Values estimated by a neural network for real and hypothetical materials (not first-principles results):

Q: What does ML-HSE06 give for LuWO4Br [P-1]?
A: The optical polarizability is 13 Å³ per formula unit.

Q: What does ML-HSE06 give for Tl5Br4Cl [Immm]?
A: The optical polarizability is 44 Å³ per formula unit.

Task: estimate the ML-r2SCAN+rVV10 and HSE06 result for C₆H₄Cl₂N₂NiSe [Pmma].
Answer: optical polarizability 21 Å³ per formula unit

Task: estimate the ML-r2SCAN result for CaAgSeF [P4/nmm].
Answer: optical polarizability 11 Å³ per formula unit

Task: estimate the ML-r2SCAN+U and HSE06 result for Lu3Ti2H3N4O18 [Pnma].
Answer: optical polarizability 33 Å³ per formula unit

Task: estimate the ML-r2SCAN result for Cs₂WO₄ [P1].
Answer: optical polarizability 14 Å³ per formula unit

Task: estimate the ML-r2SCAN and r2SCAN+rVV10 result for CuGaOS [Cc].
Answer: optical polarizability 9 Å³ per formula unit

Q: What does ML-HSE06 give for Ba₃Y₄Sc₂O₁₂ [P2₁/m]?
A: The optical polarizability is 38 Å³ per formula unit.

Task: estimate the ML-HSE06 result for AgHCrO₄ [P2₁/c].
Answer: optical polarizability 11 Å³ per formula unit

Q: What does ML-r2SCAN give for Ba₃(GaO₃)P [P6₃/mmc]?
A: The optical polarizability is 26 Å³ per formula unit.

Task: estimate the ML-HSE06 result for K₂ZrF₆ [P-3m1].
Answer: optical polarizability 9 Å³ per formula unit

Task: estimate the ML-r2SCAN and HSE06 result for PtCl₃F₇ [P2₁2₁2₁].
Answer: optical polarizability 17 Å³ per formula unit

Task: estimate the ML-HSE06 result for ZnGe₂F₆ [P2₁/c].
Answer: optical polarizability 11 Å³ per formula unit

Task: estimate the ML-r2SCAN and r2SCAN+rVV10 result for La₃AgGeSe₇ [R3m].
Answer: optical polarizability 55 Å³ per formula unit

Q: What does ML-HSE06 give for Re₂Si₄O₁₁ [P-1]?
A: The optical polarizability is 23 Å³ per formula unit.

Task: estimate the ML-HSE06 result for scheelite-type SrCrO₄.
Answer: optical polarizability 9 Å³ per formula unit

Q: What does ML-r2SCAN give for Ca3Sr4O7 [Immm]?
A: The optical polarizability is 25 Å³ per formula unit.

Q: What does ML-r2SCAN and r2SCAN+rVV10 give for Ca4P2Te [I-42d]?
A: The optical polarizability is 29 Å³ per formula unit.

Q: What does ML-HSE06 give for Na₂Li₆PtO₆ [R-3]?
A: The optical polarizability is 14 Å³ per formula unit.

Task: estimate the ML-r2SCAN result for CaSbAsO₆ [I-42m].
Answer: optical polarizability 12 Å³ per formula unit

Q: What does ML-PBEsol+U give for K2Y2ZrSnO8 [P-43m]?
A: The optical polarizability is 24 Å³ per formula unit.

Task: estimate the ML-HSE06 result for Li2InGaS4 [I-4].
Answer: optical polarizability 21 Å³ per formula unit

Task: estimate the ML-r2SCAN+U and HSE06 result for K₂UCl₆ [P-62m].
Answer: optical polarizability 22 Å³ per formula unit

Q: What does ML-r2SCAN give for Sr₃H₈C₆Se₂O₁₃ [P-1]?
A: The optical polarizability is 34 Å³ per formula unit.